Surrogate-model predictions

surrogate HSE06 run on 3C-SiC (F-43m), Co_i-H_i complex finished: binding energy (positive if they attract) (between neutral defects) = 2.01 eV
ML-HSE06 run on zinc-blende AlAs (F-43m), nearest-neighbor pair of a Ga_Al substitution and Cu in place of one Al atom finished: binding energy of the complex formed via Cu_Al(-2) + Ga_Al(0) → Cu_Al–Ga_Al(-2) = -0.02 eV
surrogate HSE06 run on InGaZnO4 (P2/m), As at an O site next to Sc on the Ga site, an ordered alloy finished: binding energy associated with As_O(+2) + Sc_Ga(0) → As_O–Sc_Ga(+2) = 0.28 eV
ML-predicted HSE06 run on α-quartz SiO2 (P3221), complex of substitutional Al on the Si sublattice and a vacant Si site finished: binding energy (positive if they attract) (Al_Si(-1) + v_Si(-3) → Al_Si–v_Si(-4)) = -1.33 eV
ML-predicted HSE06 run on monoclinic HfO2, Mo_Hf-P_O complex finished: defect-pair binding energy for Mo_Hf(-1) + P_O(-1) → Mo_Hf–P_O(-2) = 0.49 eV
surrogate HSE06 run on zinc-blende SiGe (F-43m), B on Ge's site next to Nb on Ge's site, an ordered alloy finished: binding energy (positive if they attract) (Fermi level at the conduction band's bottom) = 0.11 eV
ML-estimated HSE06 run on silicon, Sb occupying one Si site paired with an interstitial Be atom at nearest-neighbour distance finished: E_B (neutral) = 0.37 eV
surrogate HSE06 run on monoclinic ZrO2, Si_Zr-K_i pair finished: charge-neutral pair binding energy = 1.33 eV
ML-estimated HSE06 run on sapphire (Al2O3), complex of F on the O site and a Na_i interstitial finished: binding energy (positive if they attract) (between neutral defects) = 2.43 eV
surrogate HSE06 run on cubic BN, single Ga atom replacing N as a nearest neighbour of the V_B defect finished: energy gain upon Ga_N(0) + v_B(0) → Ga_N–v_B(0) = 6.99 eV
surrogate HSE06 run on wurtzite GaN, Sc at a Ga site beside Ba at a Ga site finished: binding energy (positive if they attract) (Ba_Ga(+1) + Sc_Ga(0) → Ba_Ga–Sc_Ga(+1)) = 0.18 eV
ML-HSE06 run on rhombohedral LaAlO3, Li atom occupying an Al site paired with interstitial Be finished: complex binding energy, Li_Al(0) + Be_i(+2) → Li_Al–Be_i(+2) = 0.84 eV
ML-predicted HSE06 run on orthorhombic Si2N2O, complex of a vacant Si site and interstitial H finished: neutral-state association energy = 4.95 eV
surrogate HSE06 run on zinc-blende GaAs, Re-on-Ga substitution with one Cr atom in an interstitial position as its nearest neighbour finished: neutral-state association energy = 0.84 eV
ML-estimated HSE06 run on rutile TiO2, Ga occupying one Ti site paired with a single As atom replacing Ti at nearest-neighbour distance finished: binding energy (positive if they attract) (As_Ti(+1) + Ga_Ti(-1) → As_Ti–Ga_Ti(0)) = 0.13 eV
ML-estimated HSE06 run on beta-Ga2O3 (C2/m), Si_Ga-C_i pair finished: binding energy (positive if they attract) (Fermi level at mid-gap) = -0.57 eV
ML-estimated HSE06 run on beta-Si3N4, Nb on the Si sublattice and an empty Si lattice site side by side finished: binding energy (positive if they attract) (Nb_Si(+1) + v_Si(-2) → Nb_Si–v_Si(-1)) = 2.5 eV
surrogate HSE06 run on 2H-molybdenum disulfide (P6_3/mmc, no. 194), Ca-for-Mo substitution next to an interstitial vanadium atom finished: pair binding energy (energy cost of separating the pair) for (Ca_Mo–vanadium_i)× formed from Ca_Mo′′ + vanadium_i•• = 1.93 eV
ML-predicted HSE06 run on HfZrO4 (Pc), Ge-on-Hf substitution paired with substitutional F on the O site at nearest-neighbour distance, an ordered alloy finished: binding energy of the neutral pair = 1.23 eV
ML-estimated HSE06 run on quartz-type GeO2, Ag atom occupying a Ge site next to a vacancy on the O site finished: binding energy (positive if they attract) (between neutral defects) = 4.5 eV
ML-HSE06 run on zircon-type ZrSiO4, interstitial Cr atom and the Mg-on-Si substitution side by side finished: neutral complex dissociation energy = 7.22 eV
ML-predicted HSE06 run on A-type La2O3, 1NN complex of the Si-on-La substitution with substitutional Si on the O site finished: fixed-charge binding energy for Si_La(+1) + Si_O(+4) → Si_La–Si_O(+5) = 1.77 eV
ML-predicted HSE06 run on zinc-blende GaP, nearest-neighbour configuration of a single Y atom replacing Ga and one F atom in an interstitial position finished: binding energy associated with Y_Ga(0) + F_i(+1) → Y_Ga–F_i(+1) = 0.46 eV
estimated HSE06 run on cassiterite (SnO2), vacant Sn site and Si at a site normally held by Sn on neighbouring sites finished: pair binding energy (Si_Sn(+1) + v_Sn(0) + h⁺ → Si_Sn–v_Sn(+2)) = 1.55 eV
ML-estimated HSE06 run on wurtzite AlN, Al on N's site next to Mo on Al's site finished: energy gain upon Al_N(-1) + Mo_Al(-1) → Al_N–Mo_Al(-2) = 2.49 eV
estimated HSE06 run on cubic diamond (C), extra N atom between lattice sites adjacent to the S-on-C substitution finished: binding energy associated with S_C(+1) + N_i(0) → S_C–N_i(+1) = 3.43 eV
ML-predicted HSE06 run on 2H-WS2 (P63/mmc), Y-on-W substitution immediately neighbouring a single Al atom replacing W finished: binding energy, neutral complex from neutral partners = 0.75 eV
surrogate HSE06 run on 2H-WSe2, nearest-neighbor pair of Ga at a W site and a Cd atom occupying a W site finished: energy lowering upon pairing, Cd_W(0) + Ga_W(+1) → Cd_W–Ga_W(+1) = 0.73 eV
ML-HSE06 run on cubic In2O3, substitutional N on the O site as a nearest neighbour of substitutional Lu on the In site finished: binding energy (positive if they attract) (Fermi level at the host's own trapped hole's level) = -0.27 eV
estimated HSE06 run on bixbyite Y2O3, nearest-neighbour pair of Nb on the Y sublattice and the Sb-on-Y substitution finished: binding energy (positive if they attract) (Nb_Y(+2) + Sb_Y(+2) → Nb_Y–Sb_Y(+4)) = -0.66 eV
ML-predicted HSE06 run on fluorite CaF2, Mg substituting for Ca in the first coordination shell of C on the F sublattice finished: binding energy when E_F lies at the conduction band's bottom = 0.42 eV
ML-predicted HSE06 run on litharge-type SnO, one Mg atom in place of a host Sn atom and Br on the O sublattice side by side finished: energy gain upon Br_O(+1) + Mg_Sn(0) → Br_O–Mg_Sn(+1) = 0.24 eV